Estimates, from a fitted model

# ML-estimated ε_∞; ML-estimated thermal conductivity [W/(cm K)]
BeCr2S4: 7.7, 0.0492
Mg2Sn0.8Si0.2: 16, 0.0381
Li2ZnO2: 3.1, 0.078
Sm2Cu0.92Ca0.08O4: 5.8, 0.0387
Ag2SeS3: 6.9, 0.0051
Zr0.64Sc0.36O1.9: 4.6, 0.0407
Eu6AlAsO13: 4.1, 0.0301
Rb18Mn3Fe2Se15: 3.8, 0.0097
CsKSe: 3.5, 0.0083
Zn3CaSSe3: 5.5, 0.0162
C2/m MoN2: 14, 0.461
AuO3: 6.3, 0.072
LuB2H9: 3.1, 0.0365
Zn7NiTe3S5: 7.3, 0.0165
CoBi4Se7: 16, 0.0080
IF3: 2.9, 0.0114
Ti4ZnCu3O12: 6.1, 0.0306
ZnSm0.3Sb1.7Te4 (R-3m, no. 166): 24, 0.0061
Cu3ZnNb2O9: 4.6, 0.0208
SeI: 7.7, 0.0096
As0.8Sn0.2Te: 49, 0.0087
Al0.369B0.041In0.05Ga0.54N: 4.7, 0.117
Ga0.9In0.1P: 9, 0.239
EuGd2CoO6: 5.2, 0.0362